Output of a DFT surrogate for materials that may not exist (not simulated directly).

At the ML-r2SCAN+rVV10 level, AgOS2 in C2/c shows a plasma frequency of 2.22 eV. According to ML-r²SCAN, Mg7Ga32Rh36Au in C2, #5 has a plasma frequency of 3.40 eV. At the ML-r²SCAN level, SrAg4F12 in Im-3m, #229 shows a plasma frequency of 3.59 eV. At the ML-r²SCAN level, Y4AgGa3 in P4/mmm shows a plasma frequency of 3.14 eV. According to ML-r²SCAN, Zr4Zn3In8Co6 in I4/m, #87 has a plasma frequency of 2.00 eV. At the ML-r²SCAN level, Pr3Mg4Tl4 in Immm, #71 shows a plasma frequency of 2.64 eV. At the ML-r2SCAN+rVV10 level, La4Pt2I in R-3m, #166 shows a plasma frequency of 2.27 eV. At the ML-r²SCAN level, Mg9Ga5Sn15Pd6 in R3 shows a plasma frequency of 3.44 eV. According to ML-r²SCAN, Er8Ga12IrPd3 in C2/m, #12 has a plasma frequency of 2.69 eV. According to ML-r²SCAN, SNi in C2/m, #12 has a plasma frequency of 3.16 eV. At the ML-r²SCAN level, Au5CuBi3 in P4/m, #83 shows a plasma frequency of 4.74 eV. According to ML-r²SCAN, HfZr2PdNi2Al3 in P-1, #2 has a plasma frequency of 2.84 eV. At the ML-r²SCAN level, PrCoSi2SnPt2 in I4/mmm, #139 shows a plasma frequency of 3.96 eV. According to ML-r²SCAN, SrLa3Al8 in P3m1, #156 has a plasma frequency of 3.19 eV. According to ML-r2SCAN, from the Fermi surface, hafnium trialuminide (HfAl3) in I4/mmm, #139 has a mean plasma frequency of 4.78 eV. According to ML-r²SCAN, Hf4Zr2Al3V6Cr3 in R-3m, #166 has a plasma frequency of 1.55 eV.